{"formula": "MnSi on an α-Ga2O3(0001) substrate", "xc": "ML-r2SCAN", "interface energy per unit area [J/m^2]": 1.0}